AuCaY₂ (Cmcm) was studied in ML-r2SCAN, where its shear modulus equals 19.8 GPa.
Sc3Mn6SiGeRu29 (P4/mmm) was studied in ML-r2SCAN, where its shear modulus equals 117 GPa.